| Crystal | Space group | Theory | Density ρ [g/cm3] |
|---|---|---|---|
| B11H14Br4O2 | P1, no. 1 | ML-r2SCAN+rVV10 | 2.17 |
| Hf3In2O | P4/mbm, no. 127 | ML-DFT (r2SCAN) | 11.4 |
| Hg2BeZnS4 | I-42m, no. 121 | ML-hybrid DFT (HSE06) | 5.89 |
| Sr3Zn3Si6AgPd5 | P-4m2, no. 115 | ML-DFT (r2SCAN) | 6.41 |